Calculated results with some random noise added

Calculations on a N–Sn defect pair (N$_{O}$–Sn$_{Si}$) in quartz (silicon dioxide) [P3$_{2}$21] with approximate hybrid DFT (HSE06) (remark: the host may rearrange around N_O–Sn_Si(+2)) yield a transition level below conduction band (+2/+1) of 6.59 eV.

With approximate hybrid DFT (HSE06), we obtain for a C–W defect pair (C$_{O}$–W$_{Hf}$) in m-hafnium dioxide (remark: C_O–W_Hf can rearrange into a lower defect) a transition level below conduction band (-1/-2) of 0.36 eV.

With approximate hybrid DFT (HSE06), we obtain for Ga on Hf's site next to Y on Hf's site in HfZrO4 [Pc] (an ordered alloy) a transition level below conduction band (-1/-2) of 4.49 eV.

Calculations on a Ga–Ti defect pair (Ga$_{Mg}$–Ti$_{Mg}$) in MgO (magnesia) with approximate hybrid DFT (HSE06) yield a transition level below conduction band (+2/+1) of 2.42 eV.